ML estimates for real and hypothetical materials (not calculations)

We ran ML-HSE06 on AgGd(SO4)2 (C2/m, #12) and found that its electronic permittivity is 2.7.
When BaGaF7 (Cmc21, #36) is calculated with ML-HSE06, the electronic permittivity is 2.3.
When ScSbSe3 (Pnma, #62) is calculated with ML-r2SCAN and r2SCAN+rVV10, the electronic permittivity is 10.
When Ta4O7 (P-1, #2) is calculated with ML-HSE06, the electronic permittivity is 9.
When Sr2SnSe4 (Ama2, #40) is calculated with ML-HSE06, the electronic permittivity is 5.5.
We ran ML-r2SCAN on MgSnS2 (Pmc21, #26) and found that its electronic permittivity is 7.3.
We ran ML-r2SCAN on Zn7NiGe7Br2F36 (P3, #143) and found that its electronic permittivity is 2.5.
When CaNiB2O5 (P2, #3) is calculated with ML-HSE06, the electronic permittivity is 3.1.
We ran ML-HSE06 on B2SeS2 (P21/c, #14) and found that its electronic permittivity is 5.1.
When Ca6IrRhC2O12 (I-4, #82) is calculated with ML-PBEsol+U, the electronic permittivity is 4.6.
We ran ML-HSE06 on SrSeO4 (Cmcm, #63) and found that its electronic permittivity is 2.6.
We ran ML-HSE06 on YSBr (P4/nmm, #129) and found that its electronic permittivity is 4.8.